Ru (0001) [P63/mmc]/YZn (100) [Pm-3m] interface by ML-r²SCAN+rVV10 -> shortest interatomic distance across the interface 2.54 Å
I4/mmm Y2BiO2(001) on Pnma TlAgTe(001) by ML-r²SCAN+rVV10 -> shortest interatomic distance across the interface 3.03 Å
CdSe (100) [F-43m]/BeAl2O4 (101) [Pnma] interface, fit 2 by ML-r²SCAN+rVV10 -> shortest interatomic distance across the interface 2.18 Å
P63/mmc Sc(10-10) on P42/ncm AuBr(001) by ML-r²SCAN+rVV10 -> shortest interatomic distance across the interface 2.54 Å
Cmcm Fe3Al2Si4(010) on Fm-3m HgF2(110) by ML-r²SCAN+rVV10 -> shortest interatomic distance across the interface 1.68 Å
Pt2Si (101) [I4/mmm]/Ag2ZnSnS4 (001) [I-42m] interface by ML-r²SCAN+rVV10 -> shortest interatomic distance across the interface 2.47 Å
F-43m BN(100) on Fm-3m CrN(100) by ML-r²SCAN+rVV10 -> shortest interatomic distance across the interface 1.54 Å
Ag (100) [Fm-3m]/Bi2O2S (110) [Pnnm] interface by ML-r²SCAN+rVV10 -> shortest interatomic distance across the interface 2.43 Å